Machine-learning estimates, not calculations

Zn(0001) on TiAl-ended Ti3AlC(001) (antiperovskite structure); ML-predicted r²SCAN+rVV10 (remark: this method has passed no lab check, and failed one on pairs that react); W_sep: 2.12 J/m2
P6/mmm LaGa2(0001) on F-43m InP(111)B; ML-predicted r²SCAN+rVV10 (remark: this method failed a lab check: work of separation); W_sep: 2.92 J/m2
MgWO4(010) with a Zr(0001) overlayer; ML-predicted r²SCAN+rVV10 (remark: this method failed a lab check: a work of adhesion's change between two substrates); W_sep: 2.32 J/m2
Hf(0001) on C(0001) (graphite structure); ML-predicted r²SCAN+rVV10 (remark: this method failed its lab check); W_sep: 1.07 J/m2
Fm-3m Au(110)/Fd-3m C(111) junction; ML-predicted r²SCAN+rVV10 (remark: this method failed a lab check: work of separation); W_sep: 1.55 J/m2
Fm-3m Pd(111)/P63/mmc Nb2GaC(0001) junction; ML-predicted r²SCAN+rVV10; W_sep: 5.45 J/m2
R-3m PdCoO2(01-12) on Fd-3m LiZn(110); ML-predicted r²SCAN+rVV10; W_sep: 2.61 J/m2
P63/mmc Tc(10-10)/Pm-3m TbHg(100) junction; ML-predicted r²SCAN+rVV10; W_sep: 3.57 J/m2
P6/mmm HfB2(10-11)/Fm-3m HoAs(100) junction; ML-predicted r²SCAN+rVV10; W_sep: 1.76 J/m2
Fm-3m Al(111)/Pm-3m BaMoO3(110) junction; ML-predicted r²SCAN+rVV10; W_sep: 1.39 J/m2
Al2SiO5(001) with a Ni(001) overlayer; ML-predicted r²SCAN+rVV10 (remark: this method failed a lab check: a work of adhesion's change between two substrates); W_sep: 1.2 J/m2
Cmcm ScGe2(010)/I41/amd YSi2(101) junction; ML-predicted r²SCAN+rVV10; W_sep: 2.04 J/m2